{"compound": "Ba4Mg3Be2S9", "space_group": "P-1", "system": "temperature: 300 K", "method": "ML-DFT (r2SCAN)", "isochoric heat capacity [MJ/(m³ K)]": 1.52}
{"compound": "AgCdAlS3", "space_group": "P4mm", "system": "temperature: 300 K", "method": "ML-DFT (r2SCAN)", "isochoric heat capacity [MJ/(m³ K)]": 1.62}
{"compound": "MnIn2Te3S", "space_group": "P1", "system": "temperature: 300 K", "method": "ML-r²SCAN+rVV10", "isochoric heat capacity [MJ/(m³ K)]": 1.25}
{"compound": "Bi2CoSnO6", "space_group": "P2_1", "system": "temperature: 300 K", "method": "ML-r²SCAN+U", "isochoric heat capacity [MJ/(m³ K)]": 2.58}
{"compound": "NaScTe2", "space_group": "R-3m", "system": "at 300 K", "method": "ML-DFT (r2SCAN)", "isochoric heat capacity [MJ/(m³ K)]": 1.38}
{"compound": "Cd9Te7Se2", "space_group": "F-43m", "system": "temperature: 300 K", "method": "ML-DFT (r2SCAN)", "isochoric heat capacity [MJ/(m³ K)]": 1.20}
{"compound": "Al2Te2O7", "space_group": "C2/c", "system": "temperature: 300 K", "method": "ML-DFT (r2SCAN)", "isochoric heat capacity [MJ/(m³ K)]": 2.18}
{"compound": "Gd7BiPb4O20", "space_group": "P3", "system": "temperature: 300 K", "method": "ML-DFT (r2SCAN)", "isochoric heat capacity [MJ/(m³ K)]": 2.42}
{"compound": "Cd10Po2Te3Se2S3", "space_group": "I-42d", "system": "temperature: 300 K", "method": "ML-r²SCAN+rVV10", "isochoric heat capacity [MJ/(m³ K)]": 1.29}
{"compound": "BaDy2Se4", "space_group": "Pnma", "system": "temperature: 300 K", "method": "ML-r²SCAN+rVV10", "isochoric heat capacity [MJ/(m³ K)]": 1.41}
{"compound": "NaGeNbO5", "space_group": "Cc", "system": "temperature: 300 K", "method": "ML-DFT (r2SCAN)", "isochoric heat capacity [MJ/(m³ K)]": 2.43}
{"compound": "CuPtMoO6", "space_group": "Pc", "system": "temperature: 300 K", "method": "ML-DFT (r2SCAN)", "isochoric heat capacity [MJ/(m³ K)]": 2.88}
{"compound": "CoCrF5", "space_group": "C2/c", "system": "at 300 K", "method": "ML-r²SCAN+U", "isochoric heat capacity [MJ/(m³ K)]": 2.77}
{"compound": "Zr(TeO3)2", "space_group": "P21/c", "system": "at 300 K", "method": "ML-DFT (r2SCAN)", "isochoric heat capacity [MJ/(m³ K)]": 1.89}
{"compound": "Ca3CrAlO6", "space_group": "R-3c", "system": "temperature: 300 K", "method": "ML-DFT (r2SCAN)", "isochoric heat capacity [MJ/(m³ K)]": 2.81}
{"compound": "Y6Zn2B2O13", "space_group": "Pnma", "system": "at 300 K", "method": "ML-DFT (r2SCAN)", "isochoric heat capacity [MJ/(m³ K)]": 2.44}